Surrogate-model predictions for known or invented materials (not simulated directly).

With ML-DFT (r2SCAN), we obtain for Fe$_{83}$Nb$_4$P$_{13}$ metallic glass (remark: a learned potential made the glass) a formation energy relative to the pure elements of -0.04 eV per atom.